# Approximate values from a learned model for real and hypothetical materials (not simulated directly)

- YSc3S6 (P21/m, #11): ML-DFT-r2SCAN effective mass of electrons 0.84 mₑ
- Ba4Nb2O9 (P321, #150): ML-DFT-r2SCAN effective mass of electrons 2.30 mₑ
- K2RbAlP2 (Ibam, #72): ML-r2SCAN+rVV10 effective mass of electrons 0.263 mₑ
- NaMgZn2GaO5 (P21): ML-DFT-r2SCAN effective mass of electrons 0.33 mₑ
- N5H5Cl5 (P21/c): ML-r2SCAN+rVV10 effective mass of electrons 3.0 mₑ
- RaGeV2O8 (Pna21, #33): ML-DFT-r2SCAN effective mass of electrons 7.8 mₑ
- CdC4HO4N3·2H2O (P21/c): ML-r2SCAN+rVV10 effective mass of electrons 6.3 mₑ
- KGa(CO3)2 (R-3, #148): ML-DFT-r2SCAN effective mass of electrons 1.00 mₑ
- Sr3FeO4 (C2/m, #12): ML-r2SCAN+U effective mass of electrons 0.77 mₑ
- Sr2InF7 (Pnma, #62): ML-DFT-r2SCAN effective mass of electrons 0.67 mₑ
- CsCdMnF6 (C2, #5): ML-r2SCAN+U+rVV10 effective mass of electrons 21.5 mₑ
- Fr2Cs4Ca3Cd3Cl18 (P31m, #157): ML-r2SCAN+U+rVV10 effective mass of electrons 0.50 mₑ
- ZnCuP2RhS7 (P-421m, #113): ML-DFT-r2SCAN effective mass of electrons 1.81 mₑ
- B4As3S4 (P312, #149): ML-r2SCAN+rVV10 effective mass of electrons 0.65 mₑ
- SiOS (C2, #5): ML-r2SCAN+rVV10 effective mass of electrons 0.68 mₑ
- zincblende SnSi: ML-r2SCAN+rVV10 effective mass of electrons 0.232 mₑ
- C13H17Hf3OS (P-1, #2): ML-r2SCAN+rVV10 effective mass of electrons 6.3 mₑ
- Th3As4 (P-3, #147): ML-r2SCAN+rVV10 effective mass of electrons 0.40 mₑ
- BeSb2 (Pna21, #33): ML-r2SCAN+rVV10 effective mass of electrons 0.43 mₑ
- holmium oxychloride (P4/nmm, #129): ML-DFT-r2SCAN effective mass of electrons 0.65 mₑ
- Cs2TlTaO4 (Imm2): ML-r2SCAN+rVV10 effective mass of electrons 1.12 mₑ
- Sr3Hf3Sc4PbO16 (Pmn21, #31): ML-DFT-r2SCAN effective mass of electrons 1.47 mₑ
- CuSc3As2S2 (P-4m2, #115): ML-HSE06 with spin-orbit coupling where it matters, over all directions effective mass of electrons 0.45 mₑ
- C11H14O8 (P21, #4): ML-r2SCAN+rVV10 effective mass of electrons 9.6 mₑ